Formula & Space group & Method & DD-r²SCANH direct–fundamental gap difference E$_{g}$,dir − E$_{g}$ [eV] \\
\hline
vanadyl phosphate (VO(PO$_{4}$)) & #9 & ML-DD-r2SCANH with spin-orbit coupling & 0.04 \\
O8 S1 & #148 & ML-DD-r2SCANH & 0.06 \\
CGdTeOF5 & Pnma & ML-DD-r2SCANH & 0.02 \\
Li10 O9 Sr4 & #137 & ML-DD-r2SCANH with spin-orbit coupling & 0.01 \\
Cu2 Pb1 S3 Si1 Te1 & #8 & ML-DD-r2SCANH with spin-orbit coupling & 0.18 \\
Ca1 In2 Te4 & #82 & ML-DD-r2SCANH with spin-orbit coupling & 0.04 \\
C2 O6 Sr1 Zn1 & #148 & ML-DD-r2SCANH with spin-orbit coupling & 0.38 \\
Ca3 K9 Mo3 N10 Sb1 & #119 & ML-DD-r2SCANH with spin-orbit coupling & 0.03 \\